Q: What does ML-r2SCAN + SOC give for N2 Sr3 (#60)?
A: The conduction spin splitting coefficient α is 0.0000 eV Å.